Estimated by a model fitted to DFT

## Cd(0001) on HfO2(210) (polar orthorhombic hafnia structure)
ML-estimated r2SCAN+rVV10 results
remark: this method failed a lab check: a work of adhesion's change between two substrates
interfacial cleavage energy: 0.74 J m⁻²

## ScRh₃(111) (Pm3̄m) deposited on Fe(100) (Im3̄m)
ML-estimated r2SCAN+rVV10 results
work of separation (WoS): 4 J m⁻²

## Ti₉Se₂(100) (Pbam) deposited on BN(110) (F4̄3m)
ML-estimated r2SCAN+rVV10 results
remark: this method failed a lab check: work of separation
work of separation (WoS): 2.65 J m⁻²

## BaCO₃(001) (Pnma) deposited on Si₂N₂O(100) (Cmc2₁)
ML-estimated r2SCAN+rVV10 results
work of separation (WoS): 0.64 J m⁻²

## Nb₆C₅(111̄) (C2/m) deposited on LiO(0001) (P6₃/mmc)
ML-estimated r2SCAN+rVV10 results
remark: this method failed a lab check: work of separation
work of separation (WoS): 6.32 J m⁻²

## F-43m BN(110) on Fm-3m LiF(100)
ML-estimated r2SCAN+rVV10 results
work of separation (WoS): 0.44 J m⁻²

## Hf(101̄0) (P6₃/mmc) deposited on ZnO₂H₂(001) (P2₁2₁2₁)
ML-estimated r2SCAN+rVV10 results
remark: this method failed a lab check: work of separation
work of separation (WoS): 2.81 J m⁻²

## MgAg(111) (Pm3̄m) deposited on Mo(111) (Im3̄m)
ML-estimated r2SCAN+rVV10 results
work of separation (WoS): 3.69 J m⁻²

## SrHBr(001) (P4/nmm) deposited on Zn₂SnO₄(001) (Imma) [spinel (100)]
ML-estimated r2SCAN+rVV10 results
work of separation (WoS): 0.42 J m⁻²

## Sn(101) (I4₁/amd) deposited on Ge(111) (Fd3̄m)
ML-estimated r2SCAN+rVV10 results
remark: this method failed a lab check: work of separation
work of separation (WoS): 1.54 J m⁻²

## Fe(110) on MgO(110) (rock salt structure)
ML-estimated r2SCAN+rVV10 results
remark: this method failed a lab check: a work of adhesion's change between two substrates
interfacial cleavage energy: 2.11 J m⁻²

## Pm-3m YMg(100) on P6422 TaSi2(10-11)
ML-estimated r2SCAN+rVV10 results
work of separation (WoS): 3.17 J m⁻²

## CrB₄(101) (Pnnm) deposited on Cu₃VS₄(100) (P4̄3m)
ML-estimated r2SCAN+rVV10 results
remark: this method failed a lab check: work of separation
work of separation (WoS): 1.44 J m⁻²

## Hf₅Ge₃(0001) (P6₃/mcm) deposited on Ta(111) (Im3̄m)
ML-estimated r2SCAN+rVV10 results
work of separation (WoS): 4.81 J m⁻²

## Sr₃GeO(100) (Pnma) deposited on GaF₃(101̄4) (R3̄c)
ML-estimated r2SCAN+rVV10 results
work of separation (WoS): 1.83 J m⁻²

## YB₂(101̄1) (P6/mmm) deposited on ScN(100) (Fm3̄m)
ML-estimated r2SCAN+rVV10 results
remark: this method failed a lab check: work of separation
work of separation (WoS): 1.49 J m⁻²